Machine-learning estimates, not calculations

Crystal  Symmetry  System  Functional  Migration barrier [eV]
SiC  P63mc  O migration by the vacancy mechanism, 4H, on C's site, paired with a vacancy of C, charge +1  estimated r²SCAN  3.68
zirconia (ZrO2)  P42/nmc  migration of the chromium interstitial, tetragonal, q=+1  ML-estimated r²SCAN  2.17